Estimated by a model fitted to DFT

* W5Si3(101)/Pd2Si(11-21) interface: ML-r2SCAN+rVV10 separation work 3.8 J/m²
* Nb5Si3(110)/CsPbF3(100) interface: ML-r2SCAN+rVV10 (remark: this method failed a lab check: work of separation) separation work 1.7 J/m²
* Cs(110)/GaS(0001) interface: ML-r2SCAN+rVV10 (remark: this method failed a lab check: work of separation) separation work 0.57 J/m²
* Pm-3m MgPd(100) on P63/mmc Mg(10-11): ML-r2SCAN+rVV10 separation work 3.33 J/m²
* Cr(111)/Ta2Te3(20-1) interface: ML-r2SCAN+rVV10 separation work 1.48 J/m²
* Pt(100)/NbB2(0001) interface: ML-r2SCAN+rVV10 separation work 6.79 J/m²
* Hf3Ge(110)/Cs(110) interface: ML-r2SCAN+rVV10 separation work 0.78 J/m²
* CsN3(110)/Te(10-10) interface: ML-r2SCAN+rVV10 separation work 0.17 J/m²
* LiBr(100)/SrCN2(01-12) interface: ML-r2SCAN+rVV10 separation work 0.58 J/m²
* Ba4Sb2O(001)/ferroelectric orthorhombic ZrO2(100) interface: ML-r2SCAN+rVV10 separation work 0.91 J/m²
* TaB(111)/Pb2OClF(001) interface: ML-r2SCAN+rVV10 (remark: this method failed a lab check: work of separation) separation work 1.31 J/m²
* V(110)/β-NaFeO2-structured MgSiN2(100): ML-r2SCAN+rVV10 (remark: this method failed its lab check) ideal work of separation (W_sep) 2.97 J/m²
* P4132 Nb3Al2C(100) on R-3m Ge4As2Te7(0001): ML-r2SCAN+rVV10 (remark: this method failed a lab check: work of separation) separation work 1.67 J/m²
* Hf(0001)/BN(110) (zinc blende type): ML-r2SCAN+rVV10 (remark: this method failed its lab check) ideal work of separation (W_sep) 2.8 J/m²
* P63/mmc Re(10-11) on Immm Sr2PdO3(001): ML-r2SCAN+rVV10 (remark: this method failed a lab check: work of separation) separation work 1.72 J/m²
* PtTe2(0001)/YRh2(110) interface: ML-r2SCAN+rVV10 separation work 1.95 J/m²
* P-3m1 CaCd2As2(10-11) on Cmc21 Rb2Se3(110): ML-r2SCAN+rVV10 separation work 0.39 J/m²
* Zr3AlN(010)/Pt2Si(101) interface: ML-r2SCAN+rVV10 separation work 4.21 J/m²
* TaSb2(10-1)/Nb3Si2(110) interface: ML-r2SCAN+rVV10 separation work 3.16 J/m²
* Fd-3m Ge(110) on Pbca PdS2(001): ML-r2SCAN+rVV10 separation work 0.49 J/m²
* I4/mmm TiAl3(112) on P4/nmm LaCuOS(101): ML-r2SCAN+rVV10 (remark: this method failed a lab check: work of separation) separation work 1.41 J/m²
* CaCN2(11-20)/Si(110) interface: ML-r2SCAN+rVV10 separation work 1.15 J/m²
* NbAu2(10-10)/YbIn(111) interface: ML-r2SCAN+rVV10 separation work 3.17 J/m²
* Pb(111)/ζ-Fe2N-structured V2C(111): ML-r2SCAN+rVV10 (remark: this method has passed no lab check, and failed one on pairs that react) ideal work of separation (W_sep) 2.05 J/m²
* P63/mmc Ta2AlC(0001) on Pm-3m ZrIr3(100): ML-r2SCAN+rVV10 separation work 7.07 J/m²
* monoclinic MoO2(100)/SnO2(101) interface: ML-r2SCAN+rVV10 (remark: this method failed a lab check: work of separation) separation work 3.68 J/m²
* cubic CdS(110)/V2MoO8(010) interface: ML-r2SCAN+rVV10 separation work 0.69 J/m²
* Ir(111)/MgAu(100) interface: ML-r2SCAN+rVV10 separation work 3.6 J/m²
* Nb4O5(201)/KDyS2(0001) interface: ML-r2SCAN+rVV10 (remark: this method failed a lab check: work of separation) separation work 0.38 J/m²
* Nb5N6(0001)/Ag3Sn(100) interface: ML-r2SCAN+rVV10 separation work 1.96 J/m²
* CuAl2(110)/TiH2(101) interface: ML-r2SCAN+rVV10 separation work 1.83 J/m²
* Cmcm CrB(010) on I-42d CdGeAs2(110): ML-r2SCAN+rVV10 (remark: this method failed a lab check: work of separation) separation work 3.17 J/m²